# Estimates from a network trained on simulations

According to ML-r²SCAN+rVV10 with HSE06 band edges, a tin substitutional on antimony (SnSb) in Sb2Te3 (C2/m, no. 12) (defect formation energy minimized over growth conditions) (remark: further charges may be stable) has a defect formation energy with EF halfway between the VBM and CBM of 0.14 eV.